Surrogate-model predictions

* baddeleyite-type hafnium(IV) oxide, vacancy–tellurium complex (V_{O}–Te_{O}): ML-predicted HSE06 (remark: shallow levels aren't counted) (+2/+1) thermodynamic transition level above the valence band edge 4.14 eV
* diamond cubic Si (Fd-3m), interstitial Cr next to interstitial Fe: ML-estimated HSE06 Eb (neutral defects, isolated defects minus complex) 0.56 eV